compound & space group & system & method & ΔE_NH3* (r2SCAN) [eV] \\
\hline
SrNbO3 & Pm-3m & (211) surface & ML-r2SCAN & -1.46 \\